## Pd4Ag7Sc2Mg2Sr4 (space group F-43m)
ML-DFT (r2SCAN) results
formation energy: -0.36 eV per atom

## amorphous Si73Al16Sc11 oxide
ML-DFT (r2SCAN) results
remark: a learned potential made the glass
formation energy: -3.01 eV/atom

## GaAlP2 (space group P-4m2), Fe on Ga's site
ML-hybrid DFT (HSE06) results
remark: further charges may be stable
transition level above valence band (0/-1): 0.90 eV

## Ag4Cu5O10 (space group P2/m), neutral O vacancy, O-rich
ML-DFT (r2SCAN) results
formation energy: 0.95 eV